Estimates from a network trained on simulations.

When FePoMo2 (space group #225) is calculated with ML-r2SCAN, the Poisson ratio is 0.34.